Estimates for ideal, clean interfaces

compound & functional & remark & work of separation [J/m²] \\
\hline
P-3m1 Zr5Te6(10-11) on Fm-3m LiI(110) & ML-r2SCAN+rVV10 & this method failed a lab check: work of separation & 0.47 \\
Au (110)/SnO2 (100) interface & ML-r2SCAN+rVV10 & this method failed a lab check: work of separation & 0.95 \\
Nd (0001)/InTe (110) interface & ML-r2SCAN+rVV10 & - & 1.85 \\
CaGa4O7 (20-1)/BiF3 (100) interface & ML-r2SCAN+rVV10 & - & 1.5 \\